These calculated values have been blurred a little, so none is exact

crystal	symmetry	case	theory	kinetic barrier to long-range diffusion (along [0 1 0]) [eV]
Al2O3	C2/m	interstitial Pd atoms, q = 0, θ-phase	approximate r2SCAN	0.14